Predictions of a model fitted to DFT for possibly hypothetical materials

With ML-DFT-r2SCAN, we obtain for Hf<sub>2</sub>Rh<sub>5</sub>PtGd (space group Cm) a bulk modulus of 193 GPa.

With ML-DFT-r2SCAN, we obtain for a neutral Eu vacancy defect (VEu) in K<sub>15</sub>Eu<sub>5</sub>Sb<sub>10</sub>Se<sub>12</sub>O<sub>18</sub> (space group P-3m1) (at the Eu-rich extreme) a formation energy of 6.72 eV.

Calculations on the arsenic–tungsten anti-site defect pair in WAs<sub>2</sub> (space group Pnma) (charge: 0) with ML-DFT-r2SCAN yield an energy to exchange two nearby atoms of 4.28 eV.

With ML-r2SCAN, quasi-harmonic to first order, we obtain for ordered TiTe<sub>1.5</sub>S<sub>0.5</sub> (space group C2/m) a mean linear thermal expansion at 300 K by r2SCAN of 18.6 10⁻⁶/K.